Task: estimate the ML-r2SCAN result for AlMg3Pd2Y3 (space group #189).
Answer: imaginary part of the interband dielectric function at 5 eV 5.36

Task: estimate the ML-r2SCAN result for Au4Nb5Si4 (space group #87).
Answer: volume-normalized absorption cross section of a small nanosphere in water (400–700 nm) 12.6 μm²/μm³

Q: What does ML-r2SCAN give for Au2CrMg11Sc22Zr3 (space group #12)?
A: The largest magnetic moment from the spin density integrated over an atomic sphere is 3.36 Bohr magnetons.

Task: estimate the ML-r2SCAN result for a (10-10)-oriented surface of Gd2O3 (gadolinium(III) oxide) (space group #159) (from the bulk band edges).
Answer: electron affinity 0.79 eV